Surrogate-model predictions

θ-Al2O3, As_Al-F_O complex by ML-estimated HSE06 → binding energy (Fermi level at the conduction band's bottom) 1.87 eV
2H-MoS2 (P63/mmc), nearest-neighbor pair of Ti on the Mo site and Na at a Mo site by estimated HSE06 → binding energy with pair and constituents neutral 0.89 eV
α-quartz SiO2, Ca at a site normally held by Si in the first coordination shell of one P atom in place of a host O atom by ML-predicted HSE06 → binding energy (positive if they attract) (Ca_Si(-2) + P_O(0) → Ca_Si–P_O(-2)) 0.98 eV
SnO2 (P42/mnm), iron hopping via vacancies, rutile, on Sn's site, paired with a vacancy of Sn, charge -5 by ML-estimated r2SCAN → activation energy for migration 2.03 eV
zinc-blende GaAs, Mo-on-Ga substitution as a nearest neighbour of a vacant Ga site by ML-predicted HSE06 → stabilization energy of the pair in Mo_Ga(+1) + v_Ga(-3) → Mo_Ga–v_Ga(-2) 1.05 eV
diamond cubic silicon (No. 227), F interstitial neighboring the vanadium interstitial by estimated HSE06 → binding energy (positive if they attract) (between neutral defects) 1.82 eV
crystalline InGaZnO4, with Ga and Zn ordered in rows, Nb on Zn's site next to interstitial Be by ML-predicted HSE06 (remark: shallow levels aren't counted) → (+2/+1) level measured from the valence band maximum 2.89 eV
hexagonal BN, C_B-Mg_B pair by estimated HSE06 (remark: shallow levels aren't counted) → ε(+1/0) measured down from the conduction band edge 4.52 eV
wurtzite GaN, interstitial Be beside the Ga vacancy by surrogate HSE06 → binding energy at E_F = the valence band's top 1.38 eV
monoclinic HfO2, Lu_Hf-V_Hf complex by ML-estimated HSE06 → binding energy associated with Lu_Hf(-1) + v_Hf(0) → Lu_Hf–v_Hf(-1) 0.25 eV
bulk 2H-WS2, vacancy of W next to interstitial Ni by surrogate HSE06 → equilibrium binding energy at the valence band's top 1.37 eV
m-ZrO2, N_O-Mn_i complex by estimated HSE06 (remark: shallow levels aren't counted) → ε(-1/-2) − E_V 4.8 eV
fluorite CeO2, Te on O's site next to a vacancy of Ce by ML-HSE06 (remark: shallow levels aren't counted) → location of ε(+6/+4) above the valence band edge 0.31 eV
HfZrO4 (Pc), As_O-V_Zr complex, an ordered alloy by ML-HSE06 → binding energy with pair and constituents neutral 6.89 eV
beta-Si3N4 (P63/m), As on Si's site next to Ti on Si's site by ML-HSE06 (remark: shallow levels aren't counted) → transition level above valence band (-3/-4) 5.67 eV
C (Fd-3m), nearest-neighbor pair of an extra, interstitial hydrogen atom and interstitial copper by ML-estimated HSE06 → binding energy of the pair in charge state +1 0.64 eV